Compound, Symmetry, System, Method, Remark, Result
K2CrO4, Fd-3m, "neutral O vacancy (VO), O-rich", ML-r²SCAN, -, defect formation energy 3.90 eV
crystalline SiRu on amorphous ZrO2 with 2 O/nm² between them, -, -, ML-r²SCAN, a learned potential made the glass; this method failed a lab check, eWF 4.34 eV
Fm-3m CsH(100) on P-4m2 InGaAs2(100) [zincblende (110)], -, -, ML-r2SCAN+rVV10 with HSE06 band edges, -, valence band discontinuity ΔEv (positive if higher in CsH) -0.66 eV
LaRu2Ti2N, I4/mmm, -, ML-HSE06, -, predicted band-gap energy 0.00 eV
Al3Sc(111)/Zr-ended CaZrO3(010) interface, -, -, ML-r2SCAN+rVV10 with HSE06 band edges, -, electron barrier height 1.63 eV
V(110)/SrMoO4(112) interface, -, -, ML-r2SCAN+rVV10 with HSE06 band edges, -, electron barrier height 0.73 eV
Mn2TeAu5, P1, (01-1) surface, ML-GGA-PBEsol, -, E_vac − EF 4.76 eV
amorphous Sr37Si34Sc15Al14 oxide, -, -, an ML model of a learned potential, -, dens. 3.50 g/cm^3
ScIr2 on Ge(001), -, -, ML-r2SCAN with HSE06 band edges, this method failed a lab check, electron barrier height 0.39 eV
amorphous SiO2/HfO2 with an oxide layer of 50% P and 50% La, -, -, ML-r²SCAN, a learned potential made the glass; this method failed a lab check; the HfO2 is largely crystalline, gate threshold voltage shift -0.494 V
Fe2Ni3Rh(1 1 0) surface, P43, -, ML-r²SCAN, -, E_vac − EF 4.52 eV
SrAgAs, P63/mmc, -, ML-r2SCAN+rVV10, -, effective mass of holes 0.159 mₑ